Rough figures, taken from calculations and perturbed at random

Calculations on B on Al's site next to O on N's site in wurtzite AlN in P63mc with approximate HSE06 hybrid DFT yield a binding energy for (B_Al–O_N)^0 from B_Al^0 + O_N^0 (positive = bound) of 1.75 eV.

With approximate HSE06 hybrid DFT, we obtain for the Ga–La complex (Ga_Zr–La_Zr) in monoclinic ZrO2 in No. 14 (remark: the host may rearrange around Ga_Zr–La_Zr(+1); a lower state of Ga_Zr–La_Zr(+1) may be missing; the host may rearrange around Ga_Zr(+1)) a binding energy for (Ga_Zr–La_Zr)^+1 from Ga_Zr^+1 + La_Zr^0 (positive = bound) of 1.89 eV.

With approximate HSE06 hybrid DFT, we obtain for the C–C complex (C_O–C_O) in alpha-Al2O3 (remark: a level of C_O–C_O may be missing) a binding energy for (C_O–C_O)^-1 from C_O^-1 + C_O^0 (positive = bound) of 2.69 eV.

With approximate HSE06 hybrid DFT, we obtain for C on N's site next to In on Ga's site in wurtzite GaN in P63mc an E(−1/0) - E_VBM of 0.8 eV.

With approximate HSE06 hybrid DFT, we obtain for the C–H complex (C_Si–H_i) in diamond cubic Si a binding energy for (C_Si–H_i)^+1 from C_Si^0 + H_i^+1 (positive = bound) of 0.2 eV.

With approximate HSE06 hybrid DFT, we obtain for the B–Sc complex (B_Mg–Sc_Mg) in B1 MgO (remark: B_Mg–Sc_Mg(-2) has rearranged away from the named sites) an E(−2/−1) - E_VBM of 6.33 eV.

Calculations on Al on Ti's site next to N on O's site in anatase TiO2 in I41/amd with approximate HSE06 hybrid DFT yield a binding energy for (Al_Ti–N_O)^+4 from Al_Ti^-1 + N_O^+5 (positive = bound) of 0.89 eV.

Calculations on the B–C complex (B_Si–C_O) in alpha-quartz SiO2 in No. 154 with approximate HSE06 hybrid DFT yield a binding energy for (B_Si–C_O)^-1 from B_Si^-1 + C_O^0 (positive = bound) of 0.44 eV.

With approximate HSE06 hybrid DFT, we obtain for the F–La complex (F_O–La_Hf) in monoclinic HfO2 in No. 14 a binding energy for EF = Ev + Eg/2 (positive = bound) of 0.36 eV.

Calculations on the C–Ti complex (C_Si–Ti_Si) in β-Si3N4 in No. 176 with approximate HSE06 hybrid DFT yield a binding energy for (C_Si–Ti_Si)^-3 from C_Si^-2 + Ti_Si^-1 (positive = bound) of -0.31 eV.

Calculations on interstitial Fe (Fe_i) diffusion in zinc-blende ZnSe in No. 216 (1+ charge state, unpaired electrons: 3) with approximate r2SCAN meta-GGA (remark: The search reached its limit of time before it had tried every likely hop, so a lower path is likelier than usual) yield a ΔEm for 3D migration of 0.61 eV.

Calculations on Ti on Si's site next to interstitial N in 4H-SiC in P63mc with approximate HSE06 hybrid DFT (remark: Ti_Si–N_i can rearrange into a lower defect; N_i can rearrange into a lower defect) yield a binding energy for (Ti_Si–N_i)^+2 from Ti_Si^0 + N_i^+2 (positive = bound) of 1.35 eV.